Formula  Space group  System  Theory  Remark  VBM depth below vacuum [eV]
monoclinic Na3Sr2SbS6(131) slab  #12  -  ML-r²SCAN  -  4.99
PrTa3O9  P21/m  (10-1) surface  ML-r²SCAN  4f levels left out  6.49
cubic CsBaP(311) slab  #216  -  ML-r²SCAN  -  1.89
trigonal ordered In0.25Ga0.5Al0.25Te(10-11) slab  #156  -  ML-r²SCAN+rVV10  -  5.22
LiIn2C5N  Imm2  (010) surface  ML-r²SCAN  -  4.39
BaLa2PtO5  P4/mbm  (110) surface  ML-r²SCAN+rVV10  -  2.70
M-samarium orthotantalate(010) slab  -  -  ML-r²SCAN  4f levels left out  7.62
ZnBSbTe  Pna21  (110) surface  ML-r²SCAN+rVV10  -  4.90
orthorhombic CuMnSbO3(012) slab  #19  -  ML-r²SCAN+rVV10  -  4.52
monoclinic AgAu2Li3O6(13-1) slab  #12  -  ML-r²SCAN+rVV10  -  5.94
rhombohedral Co2P2O7 (dicobalt diphosphate)  #160  (11-20) face  ML-r²SCAN+U  -  6.87
orthorhombic GaAl2N3(100) slab  #36  -  ML-LDA  -  6.12
trigonal BaLa4Si3O13(10-10) slab  #147  -  ML-r²SCAN  -  5.59
monoclinic KCo2Cr3S8(100) slab  #12  -  ML-r²SCAN  -  4.02
kagome-staircase Ni3(VO4)2(021) slab  -  -  ML-r²SCAN  -  6.89
Rb3IrF6  C2/m  (101) surface  ML-r²SCAN  -  3.96
orthorhombic ordered Ba0.75Ca0.25Se(010) slab  #65  -  ML-r²SCAN+rVV10  -  4.39
tetragonal Na5LaW4O16(211) slab  #88  -  ML-r²SCAN  -  6.79
Sr3UO6  R-3  (01-12) surface  ML-r²SCAN+rVV10  -  4.15
HgAl2Te3Se  P1  (1-11) surface  ML-r²SCAN  -  5.66
rhombohedral CaGa2Te2S2(10-11) slab  #166  -  ML-r²SCAN+rVV10  -  5.83
Ag2HgS2  C2/m  (11-2) surface  ML-r²SCAN+rVV10  -  5.78
MgTa2(P2O7)3  P21/c  (111) surface  ML-r²SCAN  -  7.82
tetragonal Ba10CuB5N12(001) slab  #136  -  ML-r²SCAN  -  1.65